a-ZnBN (atomic ratio Zn:B:N = 56:23:21)
functional: ML-r²SCAN
remark: a learned potential made the glass; the modulus is about 15% above a fully relaxed glass's
modulus of elasticity: 84 GPa

junction between InGaAs (In fraction 0.625) and InAlP (In fraction 0.875), strained to GaAs (001)
functional: ML-HSE06 with spin–orbit coupling
remark: this method failed a lab check
electron barrier from In0.625Ga0.375As into In0.875Al0.125P: 0.51 eV

tetragonal Cr3 Ga1 Pd12 (P4/mmm, no. 123), (1 1 2)-oriented surface
functional: ML-RPBE
nitrogen adsorption energy calculated with the RPBE functional: 0.02 eV

a-GeTeSe (atomic ratio Ge:Te:Se = 11:55:34)
functional: ML-r2SCAN+rVV10
remark: a learned potential made the glass
formation energy: 0.03 eV per atom

rhombohedral Hf2 N4 Nb1 Ti1 (R-3m, no. 166)
functional: ML-r²SCAN
ΔH_f: -1.73 eV per atom

Rh(111)/orthorhombic perovskite-type CaZrO3(001)
functional: ML-r2SCAN+rVV10 with HSE06 band edges
n-type Schottky barrier: 2.27 eV

BY3O6 (Ia-3)
functional: ML-r²SCAN
direction-averaged coefficient of linear thermal expansion (CLTE) at room temperature: 7.0 ppm/K

monoclinic Ge1 S2 (P21/c, no. 14), (0 0 1)-oriented surface
functional: ML-r2SCAN+rVV10
E_vac − E_VBM: 6.73 eV